Read every value below as a machine-learned estimate of what the stated method would give, not as a calculation or measurement. Some random noise has been added.

System: a single S interstitial at the amorphous Zr0.7La0.3O1.85/Si(001) interface (remark: an idealized interface; a learned potential made the glass); functional: surrogate r2SCAN; best-site segregation energy: -2.0 eV.
The surrogate r2SCAN value of the solute segregation energy (energy with the dopant at its preferred interface site less that with it in the semiconductor) for substitutional Ge at an interface site in the Ti3Rh5 (relaxed from COD 1523696)/Si(111) stack (remark: an idealized interface) is -0.4 eV.
The surrogate r2SCAN prediction for the segregation energy (dopant energy at the best interface site minus that inside the semiconductor) of an interstitial S atom at the Ti3Rh5/Si(110) interface (remark: an idealized interface) is -2.92 eV.
We consider the B_Ge substitutional defect at the plane of contact between Sb (arsenic type) and Ge(110) (remark: an idealized interface), for which the surrogate r2SCAN best-site segregation energy is 0.1 eV.
[surrogate r2SCAN] The interfacial segregation energy for Al on the Ge sublattice at an interface site in the TiGe2/Ge(111) stack (remark: an idealized interface) is about -0.6 eV.
